Surrogate-model predictions

estimated r2SCAN+rVV10 predicts that IrSi(101)/TaNi3(001) has an interface separation energy of 4.15 J m-2.
estimated r2SCAN+rVV10 predicts that Im-3m Nb(100) on R32 Ni3Se2(01-12) has an interface separation energy of 3.72 J m-2.
estimated r2SCAN+rVV10 predicts that CuAl2(110)/Cs2PtCl6(111) (remark: this method failed a lab check: work of separation) has an interface separation energy of 0.65 J m-2.
estimated r2SCAN+rVV10 predicts that P6/mmm ThNi2(10-10) on Pm-3m LaCd(110) has an interface separation energy of 2.9 J m-2.
estimated r2SCAN+rVV10 predicts that Pm-3m BaNbO3(110) on P-3m1 Ag2F(10-10) has an interface separation energy of 2.68 J m-2.
estimated r2SCAN+rVV10 gives Mo2N(101)/t-ZrO2(101) (remark: this method failed a lab check: work of separation) an interface separation energy of 2.23 J m-2.
estimated r2SCAN+rVV10 predicts that V2AlC(0001)/KAgO(101) (remark: this method failed a lab check: work of separation) has an interface separation energy of 2.56 J m-2.
estimated r2SCAN+rVV10 gives Au(100)/BaHfN2(001) (remark: this method failed a lab check: work of separation) an interface separation energy of 1.13 J m-2.
estimated r2SCAN+rVV10 predicts that Pm-3m TiRe(110) on P63/mmc NiAs(10-10) has an interface separation energy of 3.52 J m-2.
estimated r2SCAN+rVV10 gives Cr(110)/BN(110) (zinc blende structure) (remark: this method failed its lab check) a work of interfacial separation per unit area of 3.18 J m-2.
estimated r2SCAN+rVV10 gives Ni2Si(100)/Nb3Te4(10-10) an interface separation energy of 1.98 J m-2.
estimated r2SCAN+rVV10 gives InOF(101)/CaCl2(100) an interface separation energy of 0.82 J m-2.
estimated r2SCAN+rVV10 predicts that RuAl(110)/Ba2NF(10-14) (remark: this method failed a lab check: work of separation) has an interface separation energy of 1.46 J m-2.
estimated r2SCAN+rVV10 predicts that Mo3Al2C(110)/Rb2PbCl6(110) (remark: this method failed a lab check: work of separation) has an interface separation energy of 1.66 J m-2.
estimated r2SCAN+rVV10 predicts that VTc(100)/HfSiS(001) has an interface separation energy of 2.23 J m-2.
estimated r2SCAN+rVV10 predicts that P-3m1 Zr5Te6(10-11) on Fm-3m ErSb(100) has an interface separation energy of 0.65 J m-2.
estimated r2SCAN+rVV10 gives MgSe2(100)/HfPdSn(100) an interface separation energy of 1.74 J m-2.
estimated r2SCAN+rVV10 predicts that Pm-3m CsPbBr3(100) on Cmcm SnSe(010) has an interface separation energy of 0.38 J m-2.
estimated r2SCAN+rVV10 predicts that VIr3(100)/HfGe2(021) has an interface separation energy of 4.05 J m-2.
estimated r2SCAN+rVV10 predicts that Zr3Te(110)/NbIr3(110) has an interface separation energy of 6.18 J m-2.
estimated r2SCAN+rVV10 predicts that P-3m1 MgBr2(0001) on I4/mmm Sr2TiO4(001) has an interface separation energy of 0.25 J m-2.
estimated r2SCAN+rVV10 predicts that P63/mmc Ru(10-10) on C2/c YNbO4(010) (remark: this method failed a lab check: work of separation) has an interface separation energy of 1.16 J m-2.
estimated r2SCAN+rVV10 predicts that RbHoSe2(10-14)/AlSb(110) has an interface separation energy of 0.54 J m-2.
estimated r2SCAN+rVV10 predicts that CuAu(110)/ThNi2(10-11) has an interface separation energy of 3.1 J m-2.